# Estimates from a network trained on simulations for real and hypothetical materials (not simulated directly)

We ran ML-r2SCAN on MgBeO2 [I4_1/amd] and found that its average LTC at room temperature excluding isotope scattering, from r2SCAN Boltzmann transport calculations is 24.6 W/(m K).
When Zn3SeS2 [Fdd2] (calculated at 300 K) is calculated with ML-r2SCAN+rVV10, the kL (no isotope scattering) is 16.1 W/(m K).
We ran ML-r2SCAN on Li4Al2Cu2O7 [P-31m] (calculated at 300 K) and found that its kL (no isotope scattering) is 9.9 W/(m K).
When AgGdO2 [R-3m] is calculated with ML-r2SCAN, the average LTC at room temperature excluding isotope scattering, from r2SCAN Boltzmann transport calculations is 12.3 W/(m K).
We ran ML-r2SCAN on Na6Li3Co9Se12S14O28 [Cm] (temperature: 300) and found that its average LTC at room temperature excluding isotope scattering, from r2SCAN Boltzmann transport calculations is 1.12 W/(m K).
We ran ML-r2SCAN+rVV10 on Rb3SbSe3 [P213] (at 300 K) and found that its kL (no isotope scattering) is 0.317 W/(m K).
When C28H34CdN6O10 [P-1] is calculated with ML-r2SCAN, the average LTC at room temperature excluding isotope scattering, from r2SCAN Boltzmann transport calculations is 1.35 W/(m K).
When Cu3SnBi2PS3 [P-1] (calculated at 300 K) is calculated with ML-r2SCAN, the kL (no isotope scattering) is 1.10 W/(m K).